# Machine-learning estimates for possibly hypothetical materials

Calculations on the β-Al₁.₂₅Ga₀.₇₅O₃/β-Al₀.₂₅In₀.₂₅Ga₁.₅O₃ heterojunction, pseudomorphic on β-Al₀.₅Ga₁.₅O₃(010) with an ML model of a dielectric-dependent hybrid + SOC (remark: this method failed a lab check) yield a conduction band offset of β-Al₀.₂₅In₀.₂₅Ga₁.₅O₃ with respect to β-Al₁.₂₅Ga₀.₇₅O₃ of -1.38 eV.

With ML-DFT-HSE06, we obtain for CuF₅NW (space group P2₁) a static dielectric constant κ of 5.74.

With ML-DFT-r2SCAN, we obtain for CoCS (space group P213) an optical dielectric constant calculated with r2SCAN of 16.3.

Calculations on Bi and Ra on each other's sites in RaBiO3 (space group I4/m) (charge: 0) with ML-r2SCAN+U yield a formation energy of a pair of neighbouring anti-site defects of 2.27 eV.